# Learned estimates of DFT results for possibly hypothetical materials

According to ML-r²SCAN with HSE06 band edges, the point defect Gd_i in cubic double perovskite Ba2GdRuO6 (in the growth limit that most favours this defect) (remark: further charges may be stable) has a formation energy with the Fermi level at midgap of 3.7 eV.
According to ML-r²SCAN+rVV10 with HSE06 band edges, the point defect V_Bi in BaMg2BiSb [#156] (in the growth limit that most favours this defect) (remark: further charges may be stable) has a formation energy with the Fermi level at midgap of 1.5 eV.